Output of a DFT surrogate (not calculations).

NbV6Mo2 (C2/m) | ML-r²SCAN | ρλ along the most favorable axis 5.76 ×10⁻¹⁶ Ω m²
Mg4MoPd (P4/mmm) | ML-r²SCAN | ρλ along the most favorable axis 14.3 ×10⁻¹⁶ Ω m²
Co2Rh5Ni5 (C2/m) | ML-r²SCAN | ρλ along the most favorable axis 8.0 ×10⁻¹⁶ Ω m²
YNiIn4Ga (P4/mmm) | ML-r²SCAN | ρλ along the most favorable axis 12.8 ×10⁻¹⁶ Ω m²